Machine-learning estimates, not calculations

ML-estimated HSE06 gives Si at a Hf site paired with a Hf atom at an interstitial site in HfO2 (space group Pca21) (remark: shallow levels aren't counted) a ε(0/-1) referenced to the valence band edge of 4.96 eV.